Surrogate-model predictions

| compound | space group | case | method | result |
|---|---|---|---|---|
| alpha-quartz SiO2 | P3221 | Ba_Si-Ge_Si pair | estimated HSE06 | binding energy (positive if they attract) (Ba_Si(+1) + Ge_Si(0) → Ba_Si–Ge_Si(+1)) 0.49 eV |
| rutile GeO2 | P42/mnm | nearest-neighbour configuration of the Nb_Ge substitutional defect and S substituting for O | surrogate HSE06 | complex binding energy, Nb_Ge(+1) + S_O(+2) → Nb_Ge–S_O(+3) -0.5 eV |
| bulk 2H-MoS2 | - | complex of a selenium atom occupying a sulfur site and interstitial nickel | estimated HSE06 | equilibrium binding energy at mid-gap -0.08 eV |
| HfO2 | Pca21 | La_Hf-Te_O pair | ML-estimated HSE06 | reaction energy gain for La_Hf(+1) + Te_O(+6) → La_Hf–Te_O(+7) 1.53 eV |
| β-Si3N4 | P63/m | Ca on the Si site paired with the Si vacancy | ML-HSE06 | binding energy (positive if they attract) (Fermi level at mid-gap) -0.16 eV |
| wurtzite ZnO | P63mc | complex of an interstitial Cr atom and S on the O sublattice at nearest-neighbour separation | ML-HSE06 | pair binding energy (S_O(0) + Cr_i(+3) → S_O–Cr_i(+3)) 0.1 eV |
| InGaZnO4 | P2/m | complex of K on the Zn sublattice and a vacancy on the In sublattice at nearest-neighbour separation, an ordered alloy | ML-estimated HSE06 | binding energy at E_F = mid-gap 1.04 eV |
| rhombohedral LaAlO3 | R-3c | Ag-on-Al substitution paired with C occupying one La site at nearest-neighbour distance | ML-predicted HSE06 | fixed-charge binding energy for Ag_Al(+1) + C_La(+3) → Ag_Al–C_La(+4) 0.88 eV |